Surrogate-model predictions

ML-predicted r2SCAN+rVV10 gives Cmcm ScSi(111) on Im-3m W(100) a separation work of 4.13 J m-2. ML-predicted r2SCAN+rVV10 gives a film of hexagonal Co(101̄1) on rhombohedral Ga₂O₃(101̄1) (remark: this method failed a lab check: work of separation) a separation work of 2.2 J m-2. ML-predicted r2SCAN+rVV10 predicts that a film of cubic C(100) on LiTa₃O₈(110) has a separation work of 1.26 J m-2. ML-predicted r2SCAN+rVV10 gives a CuPd(110) coating on anatase-type TiO₂(101) (remark: this method failed a lab check: a work of adhesion's change between two substrates) an ideal work of separation (W_sep) of 0.95 J m-2. ML-predicted r2SCAN+rVV10 predicts that a film of Si(100) on MnO₂(100) has a separation work of 2.97 J m-2. ML-predicted r2SCAN+rVV10 predicts that a film of B₁₃C₂(011̄2) on La₃TaO₇(100) (remark: this method failed a lab check: work of separation) has a separation work of 1.85 J m-2. ML-predicted r2SCAN+rVV10 gives a film of MgAl₂Se₄(0001) on YNiBi(110) a separation work of 0.37 J m-2. ML-predicted r2SCAN+rVV10 predicts that a film of TiAl(101) on Pd(111) has a separation work of 5.36 J m-2. ML-predicted r2SCAN+rVV10 predicts that P63/mmc Tl(10-10) on C2/c Ta6S(001) has a separation work of 2.35 J m-2. ML-predicted r2SCAN+rVV10 gives a film of CdGeAs₂(110) on LaVO₄(010) a separation work of 0.66 J m-2. ML-predicted r2SCAN+rVV10 gives a film of Na₄OI₂(001) on CsCuO(100) a separation work of 0.27 J m-2. ML-predicted r2SCAN+rVV10 predicts that a film of cubic GeTe(110) on BaF₂(110) has a separation work of 0.29 J m-2. ML-predicted r2SCAN+rVV10 predicts that a film of SrMg₂Sb₂(0001) on HfS₂(0001) has a separation work of 0.44 J m-2. ML-predicted r2SCAN+rVV10 predicts that a film of BeO(112̄0) on NbRuSb(110) has a separation work of 0.71 J m-2. ML-predicted r2SCAN+rVV10 predicts that P-6m2 TaN(10-11) on P42/mnm Ti2N(210) has a separation work of 4.05 J m-2. ML-predicted r2SCAN+rVV10 predicts that a film of Cu₂ZnGeTe₄(001) on MgO(100) has a separation work of 0.61 J m-2. ML-predicted r2SCAN+rVV10 predicts that Pnma IrSi(010) on P63/mmc Mo2GaC(0001) has a separation work of 4.99 J m-2. ML-predicted r2SCAN+rVV10 gives a film of Ni₃C(112̄3) on TbZn(100) a separation work of 4.29 J m-2. ML-predicted r2SCAN+rVV10 predicts that a film of Sm(0001) on NiSi(111) has a separation work of 3.43 J m-2. ML-predicted r2SCAN+rVV10 gives a film of δ-NbN(100) on AgScO₂(0001) (remark: this method failed a lab check: work of separation) a separation work of 1.35 J m-2. ML-predicted r2SCAN+rVV10 gives R-3 Ba2BiSbO6(01-12) on P-3m1 Mg3Sb2(10-11) a separation work of 1.05 J m-2. ML-predicted r2SCAN+rVV10 predicts that a TiN(001) coating on Ti₂N(110) (remark: this method has passed no lab check, and failed one on pairs that react) has an ideal work of separation (W_sep) of 2.17 J m-2. ML-predicted r2SCAN+rVV10 gives a film of SrGeTeO₆(112̄0) on SrAl₄O₇(100) a separation work of 1.59 J m-2. ML-predicted r2SCAN+rVV10 predicts that a film of Ba₂Nb₅O₉(001) on rhombohedral BaTiO₃(112̄0) (remark: this method failed a lab check: work of separation) has a separation work of 1.3 J m-2. ML-predicted r2SCAN+rVV10 predicts that I41/amd MoB(001) on R-3m KNdS2(10-11) (remark: this method failed a lab check: work of separation) has a separation work of 0.88 J m-2. ML-predicted r2SCAN+rVV10 predicts that a film of Ti₂AlC(0001) on Ar(100) (remark: this method failed a lab check: work of separation) has a separation work of 0.2 J m-2. ML-predicted r2SCAN+rVV10 gives a film of Hf₂S(101̄0) on CuInO₂(011̄2) (remark: this method failed a lab check: work of separation) a separation work of 2.59 J m-2. ML-predicted r2SCAN+rVV10 predicts that P63/mmc RhTe(10-11) on Fm-3m NaCl(100) (remark: this method failed a lab check: work of separation) has a separation work of 0.33 J m-2. ML-predicted r2SCAN+rVV10 gives a film of BaZnOS(010) on BaMg₂Bi₂(101̄1) a separation work of 0.43 J m-2. ML-predicted r2SCAN+rVV10 predicts that a film of Co₂Si(001) on Al(111) has a separation work of 3.67 J m-2. ML-predicted r2SCAN+rVV10 predicts that a film of CuTe(001) on NaF(100) (remark: this method failed a lab check: work of separation) has a separation work of 0.19 J m-2. ML-predicted r2SCAN+rVV10 gives P63/mmc Ti(0001) on P4/nmm SnO(001) (remark: this method failed a lab check: work of separation) a separation work of 1.47 J m-2.